cubic CaS(100) covered by rutile-type RuO2(110) by ML-r²SCAN+rVV10 -> minimum distance across the interface d_min 2.2 Å
rhombohedral Ba3W2O9(01-12) covered by L12 ThRh3(110) by ML-r²SCAN+rVV10 -> minimum distance across the interface d_min 2.2 Å
cubic BN(110) covered by β-Li3Sb(110), lattice match 2 by ML-r²SCAN+rVV10 -> minimum distance across the interface d_min 2.0 Å
monoclinic Y2GeO5(110) covered by orthorhombic ScGe2(021) by ML-r²SCAN+rVV10 -> minimum distance across the interface d_min 1.9 Å
Im-3m Na(100) on C2/c GdNbO4(010) by ML-r²SCAN+rVV10 -> minimum distance across the interface d_min 2.3 Å
monoclinic InNbO4(010) covered by tetragonal K2HgO2(001) by ML-r²SCAN+rVV10 -> minimum distance across the interface d_min 2.2 Å
TiO2(100) [P4_2/mnm] covered by orthorhombic Ni3B(010) by ML-r²SCAN+rVV10 -> minimum distance across the interface d_min 1.8 Å
rhombohedral CaGa2As2(10-14) covered by tetragonal BaNb4O6(001) by ML-r²SCAN+rVV10 -> minimum distance across the interface d_min 2.3 Å
cubic LiI(100) covered by rhombohedral Ca2AsI(10-14) by ML-r²SCAN+rVV10 -> minimum distance across the interface d_min 2.6 Å
monoclinic SrSiO3(10-1) covered by tetragonal LiOH(001) by ML-r²SCAN+rVV10 -> minimum distance across the interface d_min 1.6 Å
cubic TbNiSb(110) covered by orthorhombic Nb3B4(001) by ML-r²SCAN+rVV10 -> minimum distance across the interface d_min 2.3 Å
orthorhombic FeP2(101) covered by cubic SiC2N4(100) by ML-r²SCAN+rVV10 -> minimum distance across the interface d_min 1.8 Å
orthorhombic Ag2SO4(011) covered by cubic BaF2(110) by ML-r²SCAN+rVV10 -> minimum distance across the interface d_min 2.3 Å
cubic V3Ge(100) covered by tetragonal VNi3(001) by ML-r²SCAN+rVV10 -> minimum distance across the interface d_min 2.3 Å
hexagonal ScTe(10-11) covered by rhombohedral InF3(01-12) by ML-r²SCAN+rVV10 -> minimum distance across the interface d_min 1.9 Å
cubic BaSnO3(100) covered by trigonal GeO2(10-11), lattice match 2 by ML-r²SCAN+rVV10 -> minimum distance across the interface d_min 1.8 Å
triclinic Nb2Se9(010) covered by cubic TaN(100) by ML-r²SCAN+rVV10 -> minimum distance across the interface d_min 2.5 Å
cubic TiC(100) covered by fcc Ni(111) by ML-r²SCAN+rVV10 -> minimum distance across the interface d_min 2.0 Å
rhombohedral CaPdF6(01-12) covered by face-centered cubic Pt(111) by ML-r²SCAN+rVV10 -> minimum distance across the interface d_min 2.1 Å
orthorhombic CsS(101) covered by orthorhombic Ge2ON2(100) by ML-r²SCAN+rVV10 -> minimum distance across the interface d_min 2.2 Å
cubic BaSnO3(110) covered by cubic Laves phase MgCu2(110) by ML-r²SCAN+rVV10 -> minimum distance across the interface d_min 1.9 Å
orthorhombic Sr2PdO3(001) covered by orthorhombic MoO3(100) by ML-r²SCAN+rVV10 -> minimum distance across the interface d_min 2.6 Å
cubic Si(110) covered by cubic V3Sn(100), lattice match 2 by ML-r²SCAN+rVV10 -> minimum distance across the interface d_min 2.3 Å
α-Co2Si(100) covered by cubic HfO2(110) by ML-r²SCAN+rVV10 -> minimum distance across the interface d_min 1.8 Å